## Rh(001) coating on Ti-terminated Ti3AlC2(0001)
ML-r²SCAN+rVV10 results
remark: this method failed a lab check
work of separation (WoS): 6.26 J m-2

## Cu(111) coating on β-silicon nitride-type Si3N4(0001)
ML-r²SCAN+rVV10 results
remark: this method failed a lab check
work of separation (WoS): 1.70 J m-2

## Cu3Au(111) on WSi-ended W5Si3(110) (W5Si3 structure)
ML-r²SCAN+rVV10 results
remark: this method failed a lab check
work of separation (WoS): 3.58 J m-2

## Ag(111) coating on Mg-terminated MgB2(0001)
ML-r²SCAN+rVV10 results
remark: this method failed a lab check
work of separation (WoS): 2.23 J m-2